Crystal; Symmetry; Method; Free-carrier plasma frequency [eV]
Mg₄PdAu₂In; R3̄m; ML-r2SCAN; 7.22